Machine-learning estimates, not calculations

| Crystal | Functional | Remark | Work of separation per unit area [J m⁻²] |
|---|---|---|---|
| Fd-3m ZrMo2(111)/P4/nmm CaHCl(001) | ML-predicted r2SCAN+rVV10 | this method failed a lab check: work of separation | 0.62 |
| P4/mmm PdHg(110)/P-3m1 MgCl2(0001) | ML-predicted r2SCAN+rVV10 | this method failed a lab check: work of separation | 0.2 |
| Fm-3m TiN(100) on Fm-3m YB12(110) | ML-predicted r2SCAN+rVV10 | - | 1.99 |
| Pm-3m ScRh3(100)/Pbam Ti9Se2(010) | ML-predicted r2SCAN+rVV10 | - | 3.99 |
| P6/mmm NbAu2(11-20)/Fd-3m C(100) | ML-predicted r2SCAN+rVV10 | this method failed a lab check: work of separation | 3.29 |
| P6_3mc GaN(11-20)/C2/c BiO2(100) | ML-predicted r2SCAN+rVV10 | - | 1.16 |
| I4/mmm In(101)/Fm-3m KI(110) | ML-predicted r2SCAN+rVV10 | this method failed a lab check: work of separation | 0.29 |
| Cmcm HfGe2(010)/Pnma SrCaSi(100) | ML-predicted r2SCAN+rVV10 | this method failed a lab check: work of separation | 1.32 |